Output of a DFT surrogate (not calculations)

| Formula | Symmetry | Theory | Remark | Result |
|---|---|---|---|---|
| monoclinic PtIr<sub>2</sub>I<sub>8</sub> | No. 12 | ML-r2SCAN+U+rVV10 | - | maximum spin moment within an atomic sphere 0.66 μB |
| Na2SrCl4 | Pbam | ML-r2SCAN meta-GGA | - | magnetization M 0.000 Bohr magnetons per atom |
| hexagonal La<sub>2</sub>Ba<sub>3</sub>As<sub>3</sub> | No. 193 | ML-r2SCAN+rVV10 | - | volume per atom 34.2 Å^3/atom |
| Y2Al2ZnS7 | C2/m | ML-r2SCAN meta-GGA | - | energy distance from the lowest conduction band to the next 0.30 eV |
| orthorhombic CuAsTe | No. 62 | ML-r2SCAN meta-GGA | - | negative ratio of transverse to axial strain 0.325 |
| rhombohedral TaSbS | No. 166 | ML-r2SCAN+rVV10 | - | ΔH<sub>f</sub> (incl. SOC) -0.61 eV atom⁻¹ |
| orthorhombic BaAsF<sub>5</sub> | No. 57 | ML-r2SCAN meta-GGA | - | mean sound speed 2.13 km/s |
| OsO<sub>2</sub>/c-BN(110) contact | - | ML-r2SCAN with HSE06 band edges | this method failed a lab check | hole barrier height 1.67 eV |